Approximate values from a learned model for real and hypothetical materials (not calculations):

compound	space group	case	method	remark	transition level above valence band (0/-1) [eV]
Ge(TeO3)2	P2_1/c	Te-site vacancy	ML-HSE06	further charges may be stable	2.49